{"formula": "a-Te15.8B10.2Si9.1O65", "xc": "ML-r2SCAN+rVV10", "remark": "a learned potential made the glass", "density ρ [g/cc]": 4.03}
{"formula": "a-Al16.9Zr13.1Li12.3O57.7", "xc": "ML-r2SCAN+rVV10", "remark": "a learned potential made the glass", "density ρ [g/cc]": 3.83}
{"formula": "amorphous Co62Bi38 oxide", "xc": "ML-r2SCAN+rVV10", "remark": "a learned potential made the glass", "density ρ [g/cc]": 7.37}
{"formula": "amorphous FeTiCoP alloy (atomic ratio Fe:Ti:Co:P = 36:23:20:21)", "xc": "ML-r²SCAN", "remark": "a learned potential made the glass", "density ρ [g/cc]": 6.53}
{"formula": "a-GeSiSe (atomic ratio Ge:Si:Se = 47:5:48)", "xc": "ML-r2SCAN+rVV10", "remark": "a learned potential made the glass", "density ρ [g/cc]": 4.65}
{"formula": "a-Si16.8La12.8B7O63.4", "xc": "ML-r2SCAN+rVV10", "remark": "a learned potential made the glass", "density ρ [g/cc]": 4.01}
{"formula": "Co-Fe-B-Zr amorphous alloy (25 at.% Fe, 10 at.% B and 5 at.% Zr, balance Co)", "xc": "ML-r²SCAN", "remark": "a learned potential made the glass", "density ρ [g/cc]": 8.16}
{"formula": "amorphous TiB alloy (atomic ratio Ti:B = 77:23)", "xc": "ML-r²SCAN", "remark": "a learned potential made the glass", "density ρ [g/cc]": 4.51}
{"formula": "a-Ga27.2In12.8O60", "xc": "ML-r2SCAN+rVV10", "remark": "a learned potential made the glass", "density ρ [g/cc]": 5.83}
{"formula": "a-Ti24.2Zn9.1Sr4.5O62.1", "xc": "ML-r2SCAN+rVV10", "remark": "a learned potential made the glass", "density ρ [g/cc]": 4.34}
{"formula": "a-Na33.6Hf16.5O49.9", "xc": "ML-r2SCAN+rVV10", "remark": "a learned potential made the glass", "density ρ [g/cc]": 5.37}
{"formula": "amorphous K73Se20Ca7 oxide", "xc": "ML-r2SCAN+rVV10", "remark": "a learned potential made the glass", "density ρ [g/cc]": 3.42}
{"formula": "a-Si27.3Bi7.3O65.5", "xc": "ML-r2SCAN+rVV10", "remark": "a learned potential made the glass", "density ρ [g/cc]": 3.61}
{"formula": "a-InGeSbSe (atomic ratio In:Ge:Sb:Se = 15:14:7:64)", "xc": "ML-r2SCAN+rVV10", "remark": "a learned potential made the glass", "density ρ [g/cc]": 4.87}
{"formula": "a-Zn38.2Ti5.1La3.3O53.4", "xc": "ML-r2SCAN+rVV10", "remark": "a learned potential made the glass", "density ρ [g/cc]": 5.49}
{"formula": "a-Si22.4Al11In2.1O64.5", "xc": "ML-r2SCAN+rVV10", "remark": "a learned potential made the glass", "density ρ [g/cc]": 2.66}
{"formula": "amorphous Sc79B15Ti6 oxide", "xc": "ML-r2SCAN+rVV10", "remark": "a learned potential made the glass", "density ρ [g/cc]": 3.64}
{"formula": "a-Ge22.7Zr10.7O66.7", "xc": "ML-r2SCAN+rVV10", "remark": "a learned potential made the glass", "density ρ [g/cc]": 4.38}
{"formula": "amorphous Si59Ca21Y20 oxynitride with 35% N", "xc": "ML-r2SCAN+rVV10", "remark": "a learned potential made the glass", "density ρ [g/cc]": 3.36}
{"formula": "a-Te28.3Si3Al2.4O66.3", "xc": "ML-r2SCAN+rVV10", "remark": "a learned potential made the glass", "density ρ [g/cc]": 5.22}
{"formula": "amorphous As16Si67Te17", "xc": "ML-r2SCAN+rVV10", "remark": "a learned potential made the glass", "density ρ [g/cc]": 3.65}
{"formula": "a-Ta25.4Mg5.6O69", "xc": "ML-r2SCAN+rVV10", "remark": "a learned potential made the glass", "density ρ [g/cc]": 7.24}
{"formula": "a-Ge23.3Ti8Hf2O66.7", "xc": "ML-r2SCAN+rVV10", "remark": "a learned potential made the glass", "density ρ [g/cc]": 4.00}
{"formula": "a-SiTeSeS (atomic ratio Si:Te:Se:S = 17:17:30:36)", "xc": "ML-r2SCAN+rVV10", "remark": "a learned potential made the glass", "density ρ [g/cc]": 3.40}
{"formula": "a-Hf23.2Si8.5Sr2.4O65.9", "xc": "ML-r2SCAN+rVV10", "remark": "a learned potential made the glass", "density ρ [g/cc]": 7.25}
{"formula": "a-Hf24.5Zr4Si3.4Al1.7O66.4", "xc": "ML-r2SCAN+rVV10", "remark": "a learned potential made the glass", "density ρ [g/cc]": 8.07}
{"formula": "a-Sn24.3Al5.5Ge4.5O65.8", "xc": "ML-r2SCAN+rVV10", "remark": "a learned potential made the glass", "density ρ [g/cc]": 5.94}
{"formula": "amorphous Hf68Ti25Ta7 oxide", "xc": "ML-r2SCAN+rVV10", "remark": "a learned potential made the glass", "density ρ [g/cc]": 8.13}
{"formula": "a-Al24.6Si11Bi2.3O62.2", "xc": "ML-r2SCAN+rVV10", "remark": "a learned potential made the glass", "density ρ [g/cc]": 3.30}
{"formula": "a-Bi20.1Zr11.1Ta4.7O64.1", "xc": "ML-r2SCAN+rVV10", "remark": "a learned potential made the glass", "density ρ [g/cc]": 7.63}
{"formula": "amorphous Zr68Ti32 oxide", "xc": "ML-r2SCAN+rVV10", "remark": "a learned potential made the glass", "density ρ [g/cc]": 5.06}
{"formula": "amorphous Ba50B50", "xc": "ML-r²SCAN", "remark": "a learned potential made the glass", "density ρ [g/cc]": 4.19}